These calculated values have been blurred a little, so none is exact

We ran approximate HSE06 hybrid DFT on the molybdenum-vacancy pair (Mo_W–V_W) in 2H-WSe2 and found that its binding energy of the complex (Fermi level at the conduction band minimum, energy cost of separating the pair) is 0.12 eV.

We ran approximate HSE06 hybrid DFT on F on O's site next to Sn on Si's site in α-quartz SiO2 in P3221 (remark: the host may rearrange around F_O(0)) and found that its binding energy of the complex (F_O[0] + Sn_Si[0] ⇌ (F_O-Sn_Si)[0], energy cost of separating the pair) is 2.03 eV.

When the hafnium-lithium pair (Hf_Al–Li_Al) in AlN is calculated with approximate HSE06 hybrid DFT, the binding energy of the complex (Hf_Al[+] + Li_Al[2-] ⇌ (Hf_Al-Li_Al)[-], energy cost of separating the pair) is 0.82 eV.

When Zn on Si's site next to interstitial Cu in diamond cubic Si in Fd-3m is calculated with approximate HSE06 hybrid DFT, the binding energy of the complex (Fermi level in the middle of the gap, energy cost of separating the pair) is 1.41 eV.

When a vacancy of Te next to a vacancy of Te in ZnTe in F-43m is calculated with approximate HSE06 hybrid DFT (remark: v_Te–v_Te can rearrange into a lower defect; v_Te can rearrange into a lower defect), the binding energy of the complex (Fermi level at the valence band maximum, energy cost of separating the pair) is -1.22 eV.

We ran approximate HSE06 hybrid DFT on the calcium-nitrogen pair (Ca_Ga–N_O) in monoclinic Ga2O3 and found that its binding energy of the complex (Ca_Ga[-] + N_O[0] ⇌ (Ca_Ga-N_O)[-], energy cost of separating the pair) is -0.86 eV.

When the oxygen-oxygen pair (O_C–O_C) in 3C-SiC is calculated with approximate HSE06 hybrid DFT, the binding energy of the complex (Fermi level in the middle of the gap, energy cost of separating the pair) is -0.6 eV.

When the silicon-oxygen pair (Si_Hf–O_i) in m-HfO2 is calculated with approximate HSE06 hybrid DFT, the binding energy of the complex (Si_Hf[0] + O_i[0] ⇌ (Si_Hf-O_i)[0], energy cost of separating the pair) is 1.15 eV.

We ran approximate HSE06 hybrid DFT on the boron-oxygen pair (B_Ge–O_i) in Ge and found that its binding energy of the complex (neutral defects, energy cost of separating the pair) is 1.05 eV.

We ran approximate HSE06 hybrid DFT on the beryllium-phosphorus pair (Be_Ga–P_N) in GaN (remark: Be_Ga–P_N can rearrange into a lower defect) and found that its binding energy of the complex (Be_Ga[-] + P_N[0] ⇌ (Be_Ga-P_N)[-], energy cost of separating the pair) is 0.58 eV.

When the chlorine-lithium pair (Cl_O–Li_Zn) in ZnO is calculated with approximate HSE06 hybrid DFT (remark: Li_Zn probably holds its hole too weakly here), the binding energy of the complex (Fermi level at the conduction band minimum, energy cost of separating the pair) is 0.76 eV.

When the oxygen-vacancy pair (O_S–V_W) in 2H-WS2 is calculated with approximate HSE06 hybrid DFT, the binding energy of the complex (O_S[0] + V_W[0] ⇌ (O_S-V_W)[0], energy cost of separating the pair) is 0.12 eV.

We ran approximate HSE06 hybrid DFT on the silicon-oxygen pair (Si_Zr–O_i) in m-ZrO2 and found that its binding energy of the complex (Si_Zr[0] + O_i[+] ⇌ (Si_Zr-O_i)[+], energy cost of separating the pair) is 0.86 eV.

When the oxygen-vacancy pair (O_S–V_S) in 2H-MoS2 in P63/mmc is calculated with approximate HSE06 hybrid DFT, the binding energy of the complex (O_S[0] + V_S[0] ⇌ (O_S-V_S)[0], energy cost of separating the pair) is -0.29 eV.

We ran approximate HSE06 hybrid DFT on the sodium-hydrogen pair (Na_Ca–H_i) in fluorite CaF2 and found that its binding energy of the complex (Na_Ca[-] + H_i[+] ⇌ (Na_Ca-H_i)[0], energy cost of separating the pair) is 1.35 eV.

When the carbon-hydrogen pair (C_N–H_i) in h-BN in P63/mmc is calculated with approximate HSE06 hybrid DFT, the binding energy of the complex (neutral defects, energy cost of separating the pair) is 4.28 eV.

When the vacancy-hydrogen pair (V_Zr–H_i) in tetragonal ZrSiO4 in I41/amd is calculated with approximate HSE06 hybrid DFT (remark: the host may rearrange around v_Zr–H_i(+2); a lower state of v_Zr–H_i(+2) may be missing; the host may rearrange around v_Zr(+1); a lower state of v_Zr(+1) may be missing), the binding energy of the complex (V_Zr[+] + H_i[+] ⇌ (V_Zr-H_i)[2+], energy cost of separating the pair) is 1.62 eV.

We ran approximate HSE06 hybrid DFT on the zinc-hydrogen pair (Zn_Ga–H_i) in CuAu-I ordered InGaAs2 (alloy in an ordered configuration) and found that its binding energy of the complex (Fermi level in the middle of the gap, energy cost of separating the pair) is 0.49 eV.

We ran approximate HSE06 hybrid DFT on Sr on Hf's site next to a vacancy of O in HfZrO4 in Pc (an ordered alloy) and found that its binding energy of the complex (Sr_Hf[2-] + V_O[2-] ⇌ (Sr_Hf-V_O)[4-], energy cost of separating the pair) is -0.45 eV.

When Zn on Cu's site next to a vacancy of O in Cu2O in Pn-3m is calculated with approximate HSE06 hybrid DFT, the binding energy of the complex (Zn_Cu[+] + V_O[0] ⇌ (Zn_Cu-V_O)[+], energy cost of separating the pair) is 0.39 eV.

We ran approximate HSE06 hybrid DFT on Al on La's site next to Ge on La's site in hexagonal La2O3 in P-3m1 and found that its binding energy of the complex (neutral defects, energy cost of separating the pair) is 0.44 eV.

We ran approximate HSE06 hybrid DFT on the zirconium-hydrogen pair (Zr_Sc–H_i) in C-type Sc2O3 and found that its binding energy of the complex (Zr_Sc[-] + H_i[-] ⇌ (Zr_Sc-H_i)[2-], energy cost of separating the pair) is -0.01 eV.

We ran approximate HSE06 hybrid DFT on the carbon-zinc pair (C_Al–Zn_Al) in α-Al2O3 and found that its binding energy of the complex (C_Al[0] + Zn_Al[-] ⇌ (C_Al-Zn_Al)[-], energy cost of separating the pair) is 0.23 eV.

When In on Ga's site next to a vacancy of Ga in zinc-blende GaAs in F-43m is calculated with approximate HSE06 hybrid DFT (remark: In_Ga–v_Ga can rearrange into a lower defect; v_Ga can rearrange into a lower defect), the binding energy of the complex (In_Ga[0] + V_Ga[3-] ⇌ (In_Ga-V_Ga)[3-], energy cost of separating the pair) is 0.18 eV.